These calculated values have been blurred a little, so none is exact

According to approximate HSE06, a fluorine–carbon defect pair (FO–CO) in ferroelectric orthorhombic HfO₂ has a (4+/2+) level relative to the valence band maximum of 2.96 eV.